Estimated by a model fitted to DFT

We ran estimated r2SCAN+rVV10 on monoclinic Ni₃Sn₄ (001) on rock-salt TbTe (100) and found that its work of separation is 1.24 J/m².
We ran estimated r2SCAN+rVV10 on P-3m1 Ta2C(0001) on P42/mnm ZnF2(101) (remark: this method failed a lab check: work of separation) and found that its work of separation is 2 J/m².